Output of a DFT surrogate for materials that may not exist (not simulated directly).

Formula	Space group	Theory	Elastic shear modulus [GPa]
C10H14Cd2Cl4CuN4O8	P-1, #2	ML-r2SCAN+rVV10	9